# Properties predicted by machine learning for real and hypothetical materials (not calculations)

Crystal & Theory & Specific interfacial energy [J m-2] \\
\hline
InGaAs$_{2}$ (110)/Nb$_{3}$Au interface & ML-DFT-r2SCAN & 0.6 \\
AlGaN$_{2}$ (000$\bar{1}$)/ScGa$_{3}$ interface & ML-DFT-r2SCAN & 0.4 \\